Estimates, from a fitted model

# ML-estimated enthalpy of formation [eV atom⁻¹]; ML-estimated volume per atom [Å³]
Li2O7U2 | -3.07 12.6
Pu<sub>3</sub>O | -1.49 21
ThTeGe | -1.13 26
Cs<sub>2</sub>U<sub>7</sub>O<sub>22</sub> | -3.19 17.3
SrCd<sub>3</sub>Po<sub>4</sub> | -0.62 35
PoO | -0.71 19.0
PuS<sub>2</sub> (plutonium disulfide) | -1.86 21
NpTe3 | -0.88 30
BaNaUTlTe<sub>6</sub> | -0.96 34
Np<sub>5</sub>Pb<sub>3</sub> | -0.26 28
Ga<sub>4</sub>U | -0.35 19.2
CuUO4 | -2.48 13.0
UAu<sub>3</sub> | -0.37 19.5